Machine-learning estimates for real and hypothetical materials (not first-principles results).

ML-r2SCAN+rVV10 predicts that Zn8H4CdN4NiS4 (P42/mmc) (300 K) has a median free path (heat carriers) of 26.8 nm.